These notes report only estimates from a machine-learned model of what the named methods would give, not calculations or measurements. Some random noise has been added.

For the work of separation (relaxed separated slabs minus the joined interface, per unit area, with the impurity on its preferred side) of Pd(111) deposited over 8.7e14 atoms/cm² of F on orthorhombic perovskite-type SrSnO3(001) (remark: not checked against measurements), ML-estimated r2SCAN yields 1.96 J/m2.
Within ML-estimated r2SCAN, the relaxed work of adhesion for the interface between Tl(0001) and PtSi(011) (MnP structure) containing F at a coverage of 3/4 ML (remark: not checked against measurements) comes to 0.53 J/m2.
When Pt3Sn(111) in contact with rock salt-type TiC(001) across an interface containing 9.3 H atoms per square nanometre (remark: this method has passed no lab check, and failed one on pairs that react) is treated with ML-estimated r2SCAN+rVV10, the relaxed work of adhesion is 1.6 J/m².
The ML-estimated r2SCAN functional places the work of separation (relaxed, with the impurity staying on whichever surface gives the lower energy) for an overlayer of Nb(110) on TiN(001) (rock salt structure) with 9.0e14 Cl atoms per square centimetre at the buried interface (remark: not checked against measurements) at 0.3 J/m2.
In the ML-estimated r2SCAN description of CuAu(101) deposited over Cr at a coverage of 0.92 ML on TaC(001) (rock salt structure) (remark: not checked against measurements), the interfacial work of separation (both surfaces relaxed, impurity retained by the one that binds it more strongly) is 3.00 J/m2.
Note that the ML-estimated r2SCAN+rVV10 relaxed work of separation (impurity left on the energetically preferred surface) for the Ag(111)/HfSi(111) (FeB structure) boundary decorated with 1.0e15 atoms/cm² of F (remark: this method has passed no lab check, and failed one on pairs that react) is about 0.73 J/m².
In ML-estimated r2SCAN+rVV10, the interfacial work of separation associated with the Ir(001)-on-rutile-type TiO2(100) interface carrying B at a dose of 6.2e14 cm^-2 (remark: this method failed a lab check: a work of adhesion's change between two substrates) is 1.3 J/m2.
Our ML-estimated r2SCAN estimate of the relaxed work of separation (cost per unit area of detaching the film, with the impurity on the more favourable face) for a film of Ir(111) on BaO-ended BaSnO3(001) (cubic perovskite structure) with O at a coverage of 1/4 ML at the interface (remark: not checked against measurements) is 0.47 J/m².
